Machine-learning estimates, not calculations

* 4H-SiC, one Si atom in place of a host C atom adjacent to Mn at an interstitial site: estimated HSE06 pair binding energy at total charge 0 0.38 eV